Machine-learning estimates for possibly hypothetical materials (not first-principles results).

compound  theory  remark  result
delafossite PtCoO2(01-12)/tetragonal AgAlSe2(110) Schottky contact  ML-r2SCAN+rVV10 with HSE06 band edges  this method failed a lab check  φBn 0.99 eV
cuspidine-type Gd4Al2O9  ML-r2SCAN and HSE06  -  low-frequency dielectric constant 14.4